Estimates for ideal, clean interfaces

We ran ML-estimated r²SCAN+rVV10 on a hexagonal MoSe2 (0001)/layered hexagonal MgMoN2 (10-12) junction and found that its work of separation per unit area is 0.35 J/m².
We ran ML-estimated r²SCAN+rVV10 on Fm-3m ScB12(110) on P-6m2 TaN(11-20) and found that its work of separation per unit area is 4.05 J/m².
We ran ML-estimated r²SCAN+rVV10 on I41md NbAs(001) on Fm-3m Ag(110) and found that its work of separation per unit area is 2.79 J/m².
When a cubic GaSb (110)/tetragonal Ba2PbO4 (112) junction is calculated with ML-estimated r²SCAN+rVV10, the work of separation per unit area is 1.4 J/m².
We ran ML-estimated r²SCAN+rVV10 on a tetragonal Nb5Ge3 (110)/monoclinic InTaO4 (010) junction (remark: this method failed a lab check: work of separation) and found that its work of separation per unit area is 2.29 J/m².
When a rhombohedral Bi (0001)/TaN (10-10) (P-62m) junction is calculated with ML-estimated r²SCAN+rVV10, the work of separation per unit area is 1.57 J/m².
When a hexagonal WS2 (0001)/trigonal Cs2PtC2 (10-10) junction is calculated with ML-estimated r²SCAN+rVV10, the work of separation per unit area is 0.31 J/m².
When P63/mmc Ru2B3(10-11) on Pnma NiGe(001) is calculated with ML-estimated r²SCAN+rVV10, the work of separation per unit area is 3.01 J/m².
When F-43m GaSb(100) on P-4m2 CdZnTe2(100) [zincblende (110)] is calculated with ML-estimated r²SCAN+rVV10, the work of separation per unit area is 0.52 J/m².
When an orthorhombic CaTi2O4 (021)/CsCl-type TiRe (110) junction is calculated with ML-estimated r²SCAN+rVV10, the work of separation per unit area is 3.89 J/m².
We ran ML-estimated r²SCAN+rVV10 on a hexagonal AuSn (10-11)/B1 TbTe (100) junction and found that its work of separation per unit area is 1.35 J/m².
We ran ML-estimated r²SCAN+rVV10 on a tetragonal SrS2 (112)/cubic CuI (110) junction and found that its work of separation per unit area is 1.01 J/m².
When a cubic YPt3 (111)/L12-ordered CuAu3 (110) junction is calculated with ML-estimated r²SCAN+rVV10, the work of separation per unit area is 2.79 J/m².
When P6/mmm MgB2(10-11) on I41/amd LuPO4(100) is calculated with ML-estimated r²SCAN+rVV10 (remark: this method failed a lab check: work of separation), the work of separation per unit area is 0.89 J/m².
When a cubic YSb (100)/W5Si3-type V5Si3 (110) junction is calculated with ML-estimated r²SCAN+rVV10, the work of separation per unit area is 2.3 J/m².
We ran ML-estimated r²SCAN+rVV10 on C2/m TaSb2(10-1) on P63/mmc Ti3Al(10-10) and found that its work of separation per unit area is 2.84 J/m².